# Approximate values from a learned model

When Rb2PbWO6 (space group Fm-3m) is calculated with ML-r2SCAN meta-GGA, the CBM effective mass is 0.35 m0.

When TiW2C2 (space group R-3m) is calculated with ML-r2SCAN meta-GGA, the estimated bandgap is 0.00 eV.

When Sb on Se's site in Zn5TeSe4 (space group I-4) is calculated with ML-HSE06 hybrid DFT (remark: further charges may be stable), the E(+/0) - E_VBM is 0.26 eV.

When amorphous HfLaSiON (21.7 at.% Hf, 9.5 at.% La, 5.5 at.% Si, 52.5 at.% O and 10.8 at.% N) is calculated with ML-r2SCAN+rVV10 (remark: a learned potential made the glass), the mass density ρ_m is 7.71 g cm⁻³.

We ran ML-r2SCAN meta-GGA on tetragonal Nb2AgCr (space group #123) and found that its estimated bandgap is 0.00 eV.

When I4/mmm PbF4(001) on Fm-3m TaN(100) is calculated with ML-r2SCAN+rVV10 (remark: this method failed a lab check), the interfacial work of separation is 4.25 J/m^2.

We ran ML-r2SCAN meta-GGA on the (0001) surface of trigonal Ba7TiTa16O48 (space group #162) and found that its E_vac − E_VBM is 1.86 eV.

When Sc3B4 (space group Immm) is calculated with ML-r2SCAN meta-GGA, the α_V/3 at 300 K is 7.2 10⁻⁶/K.

We ran ML-r2SCAN, quasi-harmonic to first order on In3Pd (space group Fm-3m) and found that its mean linear thermal expansion coefficient at 300 K from r2SCAN is 23.1 10⁻⁶/K.

When hexagonal HoZnCd (space group #189) is calculated with ML-r2SCAN meta-GGA, the intrinsic resistivity at 300 K is 35.4 micro-ohm cm.

We ran ML-r2SCAN+D3 on amorphous Te-Sb-Se-Al (20 at.% Sb, 14 at.% Se and 5 at.% Al, balance Te) (remark: a learned potential made the glass) and found that its estimated gap without tail states is 0.97 eV.

We ran ML-r2SCAN meta-GGA on the (0 1 0) surface of monoclinic Y2BiGaS6 (space group #14) (from the bulk band edges) and found that its E_vac − E_VBM is 6.09 eV.